Within ML-r2SCAN, Sc₄RuAl₃ (space group P4/mmm) is found to have a plasma frequency of 3.22 eV.
the Mg (0001)/ZrSi (210) interface was studied in ML-r2SCAN+rVV10 (remark: this method failed a lab check), where its work of separation equals 1.70 J/m².
Within ML-r2SCAN, SrGd₂Ta₂O₉ (space group Cmc2₁) is found to have an electronic permittivity of 4.49.
K4Rb3Mn2TlCl12 (space group P21) was studied in ML-r2SCAN+U+rVV10, where its predicted band gap equals 3.78 eV.
fcc Ag (100) on rhombohedral ZnTiO₃ (0001) was studied in ML-r2SCAN+rVV10 with HSE06 band edges (remark: this method failed a lab check), where its electron barrier equals 1.66 eV.
fcc Pd (100) on orthorhombic Ag₂SO₄ (111) was studied in ML-r2SCAN+rVV10 with HSE06 band edges (remark: this method failed a lab check), where its electron barrier equals 1.56 eV.
amorphous Si51Hf49 oxide was studied in ML-r2SCAN+rVV10 (remark: a learned potential made the glass), where its density equals 5.47 g/cm³.
A dilute Co solute in Na (space group Fm-3m) was studied in ML-r2SCAN, where its heat of solution from its element equals 1.53 eV.
Within ML-HSE06, Si₀.₆Y₀.₃₃Ta₀.₀₇O₁.₀₇₅N₀.₅₃ glass (remark: a learned potential made the glass) is found to have a predicted gap with tail states of 4.14 eV.
The (100) surface of SnNbO4 (space group Cm) was studied in ML-r2SCAN, where its ionization energy equals 5.62 eV.
Zr3Ti on amorphous Al2O3 with 7 O/nm² between them was studied in ML-r2SCAN (remark: a learned potential made the glass; this method failed a lab check), where its effective work function equals 3.48 eV.
BaLaSbO5 (space group Pnma) was studied in ML-HSE06, where its predicted band gap equals 4.45 eV.